Estimated by a model fitted to DFT

ML-estimated r²SCAN+rVV10 run on cubic VIr3(100) on a cubic MgO(100) substrate (remark: this method failed a lab check: work of separation) finished: work of separation W_sep = 1.2 J m-2
ML-estimated r²SCAN+rVV10 run on cubic CeO2(111) on a trigonal La2O3(01-11) substrate finished: work of separation W_sep = 1.61 J m-2
ML-estimated r²SCAN+rVV10 run on cubic Ti3AlN(110) on an orthorhombic CaCl2(110) substrate (remark: this method failed a lab check: work of separation) finished: work of separation W_sep = 0.79 J m-2
ML-estimated r²SCAN+rVV10 run on orthorhombic BaBr2(001) on a hexagonal LaSeF(0001) substrate finished: work of separation W_sep = 0.56 J m-2